{"formula": "sillenite Bi12GeO20(110) covered by fcc aluminum(100)", "xc": "ML-r2SCAN+rVV10 with HSE06 band edges", "remark": "this method failed a lab check", "Schottky barrier Φ_n [eV]": 0.8}
{"formula": "MgSnO3", "sg": "R3c, No. 161", "case": "tin-site nitrogen, optimal growth conditions for forming the defect", "xc": "ML-r2SCAN with HSE06 band edges", "remark": "further charges may be stable", "ΔH_f (E_F = E_VBM + E_g/2) [eV]": 5.6}
{"formula": "AlP2O7", "sg": "P-1, No. 2", "xc": "ML-r2SCAN+U", "effective mass of holes [m₀]": 8}
{"formula": "Mg3ZrIr4", "sg": "P4/mmm", "xc": "ML-r²SCAN", "K_0 [GPa]": 172}